A substitutional thulium impurity at the potassium site in potassium carbodiimide [I4/mmm, No. 139] (in the growth that favours it most) was studied in ML-r2SCAN with HSE06 band edges (remark: further charges may be stable), where its formation energy for E$_{F}$ in the middle of the band gap equals 2.36 eV.
Within ML-r2SCAN with HSE06 band edges, N-site S (S$_{\mathrm{N}}$) in Sr$_{2}$O(CN$_{2}$) [R-3m] (in the growth limit that most favours this defect) (remark: further charges may be stable) is found to have a formation energy for E$_{F}$ in the middle of the band gap of 3.64 eV.
Bi-site Sb (Sb$_{\mathrm{Bi}}$) in ScNiBi [F-43m] (in the growth limit that most favours this defect) was studied in ML-r2SCAN with HSE06 band edges (remark: further charges may be stable), where its formation energy for E$_{F}$ in the middle of the band gap equals -0.10 eV.
Within ML-r2SCAN+rVV10 with HSE06 band edges, antisite Si on the S sublattice (Si$_{\mathrm{S}}$) in Li$_{2}$GeSiS$_{4}$ [Pmn2$_{1}$] (in the growth limit that most favours this defect) (remark: further charges may be stable) is found to have a formation energy for E$_{F}$ in the middle of the band gap of 3.06 eV.
Within ML-r2SCAN with HSE06 band edges, an interstitial H atom (H$_{\mathrm{i}}$) in calcium pyrotantalate (Ca$_{2}$Ta$_{2}$O$_{7}$) [Cmc2$_{1}$] (in the growth limit that most favours this defect) (remark: further charges may be stable) is found to have a formation energy for E$_{F}$ in the middle of the band gap of 0.00 eV.
An interstitial Cl atom (Cl$_{\mathrm{i}}$) in Bi$_{3}$O$_{2}$S$_{3}$ [I4/mmm] was studied in an ML model of the study of a defect (r2SCAN+rVV10, against HSE06's band edges) (remark: further charges may be stable), where its defect formation energy (DFE) with E$_{F}$ at the center of the band gap, under defect-favoring growth conditions equals 2.19 eV.
An Y vacancy (V$_{\mathrm{Y}}$) in CaFe2O4-type strontium yttrium oxide (in the growth limit that most favours this defect) was studied in ML-r2SCAN with HSE06 band edges (remark: further charges may be stable), where its formation energy for E$_{F}$ in the middle of the band gap equals 0.93 eV.
Within ML-r2SCAN with HSE06 band edges, Mg-site Na (Na$_{\mathrm{Mg}}$) in chalcopyrite magnesium germanium phosphide (in the growth limit that most favours this defect) (remark: further charges may be stable) is found to have a formation energy for E$_{F}$ in the middle of the band gap of 1.18 eV.